BaCaAl4O8 in Imm2 by ML-DFT-HSE06 -> electronic permittivity 2.83
HfO2(1 1 0) surface in Cmcm by ML-DFT-r2SCAN -> ionization potential 7.14 eV
Ni4Ru3 in I4/mmm by ML-DFT-r2SCAN -> predicted band gap 0.00 eV
Cr in Im-3m, dilute Al solute by ML-DFT-r2SCAN -> heat of solution from its element -0.40 eV
SrBaMgGa in F-43m by ML-DFT-r2SCAN -> bulk modulus 23.7 GPa
FeGa3(001) (P42/mnm) with an InTe(100) (Fm-3m) overlayer by ML-r²SCAN+rVV10 with HSE06 band edges (remark: this method failed a lab check) -> electron barrier 0.45 eV
Ga3Si6As3P in I41/a, temperature: 300 by ML-DFT-r2SCAN -> mean lattice thermal conductivity with one isotope of each element at 300 K by the Boltzmann equation in r2SCAN 36 W/(m K)
CaAgAs(1 1 1) surface in P4/nmm by an ML model of the study of adsorption in HSE06+D4 (starting from r²SCAN+rVV10's structures) -> adsorption energy of H by HSE06+D4 0.24 eV